Estimated by a model fitted to DFT

ML-DFT-HSE06 predicts that O replacing C neighboring Sn replacing Si in 4H-SiC (remark: shallow levels aren't counted) has a charge-state transition level (+/2+) referenced to the VBM of 1.73 eV.
ML-estimated DFT-HSE06 predicts that C replacing B neighboring In replacing B in cubic BN (remark: shallow levels aren't counted) has a charge-state transition level (−/+) under the CBM of 0.96 eV.
ML-DFT-HSE06 gives Y on Hf's site next to interstitial Ni in HfO2 in Pca21 an E_bind (positive = bound) for neutral pair from neutral constituents of 3.06 eV.
ML-DFT-HSE06 gives Cu on Mo's site next to F on S's site in 2H-MoS2 in P63/mmc an E_bind (positive = bound) for p-type limit, E_F = E_v of 1.17 eV.
estimated DFT-HSE06 gives La on Zr's site next to W on Zr's site in monoclinic ZrO2 in P21/c an E_bind (positive = bound) for neutral pair from neutral constituents of 3.19 eV.
surrogate DFT-HSE06 predicts that a Si-site vacancy neighboring an interstitial vanadium atom in α-quartz SiO2 in P3221, trigonal (remark: shallow levels aren't counted) has a charge-state transition level (+/2+) referenced to the VBM of 0.58 eV.
ML-DFT-HSE06 predicts that Sc replacing Zn neighboring an interstitial C atom in wurtzite ZnO has an E_bind (positive = bound) for neutral pair from neutral constituents of 0.27 eV.
estimated DFT-HSE06 gives Mg on C's site next to Te on C's site in C in Fd-3m an E_bind (positive = bound) for Mg_C^× + Te_C^•• → (Mg_C–Te_C)^•• of 4.25 eV.